Estimates, from a fitted model

For each compound: ML-estimated bandgap [eV]; ML-estimated energy of formation [eV per atom]; ML-estimated Debye temperature Θ_D [K]; ML-estimated shear modulus [GPa]
CdLi2S3.88Se0.12Si [Pmn2_1, No. 31]: 3.6 -1.14 313 18.4
RbCd4In5O12: 2.6 -1.67 332 45.5
InSb0.24As0.76: 0.20 -0.24 234 26.8
Ga3H5C13N13: 6.5 0.20 189 4.65
LaS2BSe: 2.6 -1.45 240 19.6
Nd(GaO2)3: 4.5 -2.65 473 66
Al0.04Ga0.96Sb: 0.77 -0.22 272 33.3
HoFe0.63Mn0.37O3: 1.5 -2.93 442 76
Sn0.95In0.0392Al0.0008Ga0.04Te [Fm-3m, No. 225]: 0.26 -0.29 193 20.0
Cu2ZnSnS0.8Se3.2: 1.1 -0.50 255 25.1
AlAsSSe3: 2.0 -0.51 195 12.0
BaNaTbTe3 [Cmcm, No. 63]: 2.0 -1.64 172 17.0
K3AgFeCl6 [R-3c, No. 167]: 2.9 -1.68 209 10.3
CsNdGe0.95Sn0.05S4: 3.2 -1.51 199 13.8
K4(ZrS5)3: 2.4 -1.30 258 15.8
ZnSiSb2: 1.2 -0.06 280 33.2